According to ML-r2SCAN+rVV10, As14 Mn7 S2 Se43 Tl14 (P21/c) has a phonon free energy F_ph(100 K) of 13.2 meV per atom.
At the ML-r²SCAN level, intermetallic HfPdPtAl (P-3m1) shows a single-crystal elastic constant C44 of 59.6 GPa.